A fitted model's guesses for possibly hypothetical materials:

[ML-r2SCAN] columbite cadmium metaniobate(010) surface, from the bulk band edges: valence band maximum below the vacuum level = 7.93 eV
[ML-r2SCAN] MnAl5F18 in P-1, (001) surface, from the bulk band edges: valence band maximum below the vacuum level = 9.66 eV
[ML-HSE06] TiNa₂TeO₆(101̄1) surface in P3̄1c, from the bulk band edges: valence band maximum below the vacuum level = 7.40 eV
[ML-HSE06] C₉H₇ClCuN₃O₂(110) surface in P1̄, from the bulk band edges: valence band maximum below the vacuum level = 5.58 eV
[ML-r2SCAN] ScLi₃O₃(102̄) surface in P1, from the bulk band edges: valence band maximum below the vacuum level = 4.96 eV
[ML-r2SCAN+rVV10] CdMgTeSe(112̄0) surface in R3m, from the bulk band edges: valence band maximum below the vacuum level = 5.45 eV
[ML-r2SCAN] TbCuBaSe₃(100) surface in Cmcm, from the bulk band edges (remark: 4f levels left out): valence band maximum below the vacuum level = 4.23 eV
[ML-HSE06] GaSr₂O₃Cl(010) surface in C2/m, from the bulk band edges: valence band maximum below the vacuum level = 6.00 eV
[ML-HSE06] TaTlS₃(210) surface in Pnma, from the bulk band edges: valence band maximum below the vacuum level = 5.92 eV
[ML-r2SCAN] strontium nickel molybdate(101) surface in I4/m, from the bulk band edges: valence band maximum below the vacuum level = 4.88 eV
[ML-HSE06] Ni₃Zn₅Mg₁₀O₁₈(010) surface in P2₁/m, from the bulk band edges: valence band maximum below the vacuum level = 5.49 eV
[ML-r2SCAN+rVV10] NaLiGe2Cl6 in R3, (0001) surface, from the bulk band edges: valence band maximum below the vacuum level = 6.77 eV
[ML-r2SCAN+rVV10] Mg5Sn2Se3I8 in P-3m1, (10-11) surface, from the bulk band edges: valence band maximum below the vacuum level = 5.02 eV
[ML-r2SCAN] Na₈SiO₆(101̄0) surface in P6₃cm, from the bulk band edges: valence band maximum below the vacuum level = 3.15 eV
[ML-r2SCAN] C₁₂H₈N₂O₆U(010) surface in Cc, from the bulk band edges: valence band maximum below the vacuum level = 6.79 eV
[ML-r2SCAN+rVV10] Ge₃TeSe₂(110) surface in Pmn2₁, from the bulk band edges: valence band maximum below the vacuum level = 4.62 eV
[ML-HSE06] HfTeSe₄(100) surface in Cmc2₁, from the bulk band edges: valence band maximum below the vacuum level = 5.38 eV
[ML-r2SCAN] Mn₂SrP₂(103) surface in I4/mmm, from the bulk band edges: valence band maximum below the vacuum level = 3.74 eV
[ML-HSE06] C5H11KO8S in P21, (100) surface, from the bulk band edges: valence band maximum below the vacuum level = 7.00 eV
[ML-HSE06] thallium monosulfide(100) surface in I4/mcm, from the bulk band edges: valence band maximum below the vacuum level = 5.72 eV
[ML-HSE06] Bi2NiS4 in R-3m, (0001) surface, from the bulk band edges: valence band maximum below the vacuum level = 6.39 eV
[ML-r2SCAN+rVV10] potassium selenide(331) surface in Fm3̄m, from the bulk band edges: valence band maximum below the vacuum level = 3.98 eV
[ML-r2SCAN+U] Zn₃CaO₄(100) surface in Pm3̄n, from the bulk band edges: valence band maximum below the vacuum level = 4.49 eV
[ML-HSE06] ThPuBr₈(010) surface in P2/c, from the bulk band edges: valence band maximum below the vacuum level = 7.86 eV